Surrogate-model predictions

monoclinic NdB3O6 (10-1) on tetragonal LaOF (001) | estimated r²SCAN+rVV10 | interface separation energy 1.12 J/m^2
Pm-3m KTaO3(110) on Pnnm RuAs2(001) | estimated r²SCAN+rVV10 | interface separation energy 1.06 J/m^2
rhombohedral La2GeI2 (0001) on orthorhombic BaI2 (001) | estimated r²SCAN+rVV10 | interface separation energy 0.16 J/m^2
tetragonal Fe2B (001) on cubic PdCu3 (100) | estimated r²SCAN+rVV10 | interface separation energy 4.37 J/m^2
cubic BAs (111)B on orthorhombic FeAs2 (010) | estimated r²SCAN+rVV10 | interface separation energy 1.33 J/m^2
hexagonal Ta4AlC3 (0001) on orthorhombic BaCu2Se2 (101) | estimated r²SCAN+rVV10 (remark: this method failed a lab check: work of separation) | interface separation energy 2.61 J/m^2
cubic TaC (100) on hexagonal NbAu2 (11-20) | estimated r²SCAN+rVV10 | interface separation energy 2.7 J/m^2
cubic LuS (100) on cubic LaMg3 (100) | estimated r²SCAN+rVV10 | interface separation energy 1.36 J/m^2